Estimates, from a fitted model

ML-estimated coefficient of thermal expansion [10⁻⁶ K⁻¹]:
Fe2N0.65C0.2538Sr0.0162 is 17.5
Cr4Sc is 9.7
Bi2Si2O7 is 8.2
ErSi1.47Sb0.2 is 11.6
Na0.0075Li0.1425Mg0.7Al0.15B2 is 7.6
La4PO8 is 10.4
Ge2I2S is 23.4
PrDyO3 (space group Pnma) is 9.3
Mn2FeH6 is 17.7
δ-phase Zr3Y4O12 is 8.7
NdBe13 is 8.5
Zr0.9Ti0.1SnO4 is 4.4
CaCu3Ti3.82Fe0.18O12 is 9.4
CeSnO4 is 7.3
HoLuO3 is 8.1
Cd9Sb4As2 is 14.9
Cd2S2O7 is 9.0
Ba0.15Ca0.85MoO4 is 13.5
Rb2Ga2SnS6 is 19.4
CuP is 12.9
Rb1.44MnTi7O16 is 8.3
TiGaPt2 is 12.8
Cs3AlO3 is 21.6
Hf0.8Al0.2N1.15 is 7.0
RbSr2TaBi2O8 is 12.0
Mg8SnO6 is 13.0
Cd3Fe2Si3O12 is 6.0
Zr2AgBiO6 is 7.6
PbGa2GeS6 is 10.2
NdCr2AlO6 is 8.0
W0.26Cr0.74 (space group Im-3m) is 5.7
Ga15YO24 is 7.6